## NbV3W (C2/m), (101) surface
ML-RPBE results
adsorption energy of atomic chlorine at the GGA-RPBE level: -2.22 eV